Formula & Space group & Method & Remark & Estimated band-gap energy [eV] \\
\hline
Rb4TbSc3Cd4Te12 & P-1 & ML-hybrid DFT (HSE06) & 4f levels left out & 1.97 \\
monoclinic BaGe(BO3)2 & P2 & ML-hybrid DFT (HSE06) & - & 6.05 \\
orthorhombic ScInHfS5 & Cmmm & ML-hybrid DFT (HSE06) & - & 1.98 \\
tetragonal Na2MgCd3Ga2Te8 & P-4 & ML-hybrid DFT (HSE06) & - & 2.10 \\
cubic PLaRuH6 & F-43m & ML-evGW0 & - & 2.68 \\
monoclinic S3H12Zn2N2Se7 & P2_1 & ML-hybrid DFT (HSE06) & - & 2.23 \\
Pd2NbTe3 & P21/m & ML-hybrid DFT (HSE06) & - & 0.00 \\
Ba3Mg3NbCu3Se10 & Pnma & ML-HSEsol & - & 1.42 \\
rhombohedral YThBe9Te4N4 & R3 & ML-hybrid DFT (HSE06) & - & 0.50 \\
orthorhombic Ba3SrMn2F12 & Pnma & ML-hybrid DFT (HSE06) & - & 5.36 \\
tetragonal EuGd2S4 & I-42d & ML-hybrid DFT (HSE06) & - & 1.82 \\
rhombohedral Tm7GaO12 & R-3 & ML-hybrid DFT (HSE06) & 4f levels left out & 5.58 \\
trigonal Tl6SeS2 & P31m & ML-hybrid DFT (HSE06) & - & 1.21 \\
tetragonal Cu2ZnSiS4 & I-42m & ML-GW (G0W0@r²SCAN) & - & 2.18 \\
monoclinic K8Ba3Mg3Si4N12 & C2 & ML-DD-r²SCANH with spin-orbit coupling & - & 3.25 \\
rhombohedral LiZn2ScSe4 & R-3m & ML-hybrid DFT (HSE06) & - & 2.05 \\
monoclinic Pb2SeO3 & P2_1/c & ML-DD-r²SCANH with spin-orbit coupling & - & 3.57 \\
Li2TlTcF8 & I-4m2 & ML-hybrid DFT (HSE06) & - & 2.69 \\
LiGe3AsS5 & Cm & ML-hybrid DFT (HSE06) & - & 2.13 \\
SrCuGaS4 & I-4 & ML-hybrid DFT (HSE06) & - & 0.67 \\
tetragonal MgHgZn2Te4 & I-4 & ML-hybrid DFT (HSE06) & - & 1.82 \\
orthorhombic BaMgZr3In12 & Cmc2_1 & ML-hybrid DFT (HSE06) & - & 0.00 \\
tetragonal Au2ZnSiS4 & I-42m & ML-HSE06 with spin-orbit coupling & - & 1.33 \\
orthorhombic CdBeCl4 & I222 & ML-hybrid DFT (HSE06) & - & 5.48 \\